The reference value for the ML-estimated E_g of Br0.9Cl0.1Li is 7.66 eV.
> what's the room-temperature ML-estimated bandgap of Zn0.8Mn0.2Se?
2.92 eV
Lab notebook, p. 12: TaTe4Tl3 (space group I-43m), ML-estimated band gap = 1.34 eV
Short answer: ML-estimated E_g of C2MnN2 is 4.5 eV.
Yes — the room-temperature ML-estimated band gap of Al0.19Hg0.81O2 is 1.8 electron-volts.
What's the ML-estimated band gap of CsBaCl2.05Br0.95? It's 7.04 eV.
Sample: GaGeRbS4. Known ML-estimated band gap: 3.1 electron volts.
The room-temperature ML-estimated band-gap energy of InLiO7V2 comes to 2.7 electron-volts.
Here, Ag2RbSe6Te has an ML-estimated fundamental band gap of 1.19 eV.
CoDyS2? ML-estimated band gap is 0.80 eV.
Does anyone have the ML-estimated band gap of Cu0.01Bi2Te2.85Se0.15 handy?
It's 0.28 eV.
Room-temperature ML-estimated band gap of KV1.8Nb0.2I3O13: 2.28 eV
CsHoSe2; ML-estimated bandgap; 3.07 electron volts
The ML-estimated band gap energy of Cd2Cu3HgO11V2 is generally given as 2.81 eV.
Among its properties, ISeTb has an ML-estimated band gap of 2.5 eV.
material=Nb0.7Sb0.3Br5, property=ML-estimated band gap, value=1.4 eV